Learned estimates of DFT results for real and hypothetical materials (not calculations)

Q: What does ML-r2SCAN+U+rVV10 give for MnCd3Fe4Br16 in C2/m?
A: The estimated band gap Eg is 2.02 eV.

Task: estimate the ML-r2SCAN+rVV10 result for a niobium (110) coating on molybdenum diboride (101̄4) (remark: this method failed a lab check).
Answer: ideal work of separation 4.60 J/m2

Task: estimate the ML-DD-RSH-CAM result for vanadium at the W position in Ba₃W₂O₉ in No. 167 (remark: further charges may be stable).
Answer: (0/-1) acceptor level above the valence band 2.38 eV

Task: estimate the ML-r2SCAN with HSE06's shift result for a-Al₀.₄₉Zr₀.₃₁Hf₀.₂OxNy (N/(N+O) = 0.38) (remark: a learned potential made the glass; this method failed a lab check).
Answer: estimated band gap energy by the Tauc method 3.67 eV

Task: estimate the ML-r2SCAN+rVV10 result for Cd5Si3Ge2Te15 in P42/mnm.
Answer: shear modulus μ 12.6 GPa

Q: What does ML-DFT (r2SCAN) give for Ba₂TiGeO₆ in No. 221?
A: The electron band mass is 1.02 m_0.

Q: What does ML-DFT (r2SCAN) give for the crystalline tungsten mononitride–a-HfO₂ interface (remark: a learned potential made the glass; this method failed a lab check)?
A: The effective work function (EWF) is 4.04 eV.

Q: What does ML-DFT (r2SCAN) give for the HfTi–a-Al₂O₃ interface (remark: a learned potential made the glass)?
A: The work of separation W_sep without relaxation is 4.12 J/m2.

Q: What does ML-DFT (r2SCAN) give for MnCoPtAl in No. 216?
A: The shear modulus μ is 92 GPa.

Task: estimate the ML-HSE06 on a learned potential's paths result for O migration by the vacancy mechanism in C3H16N6O2S3 in C2/c (charge: -2, path: the easiest).
Answer: E_mig 1.01 eV

Q: What does ML-r2SCAN+rVV10 give for a-HfO₂-Lu₂O₃-BaO-GeO₂ (24 mol% BaO, 19.8 mol% Lu₂O₃ and 4.8 mol% GeO₂, balance HfO₂) (remark: a learned potential made the glass)?
A: The Young's modulus (Y) is 97 GPa.

Q: What does ML-DFT (r2SCAN) give for HfNi2Si2 on InP(001)?
A: The energy per unit interface area is 0.72 J/m2.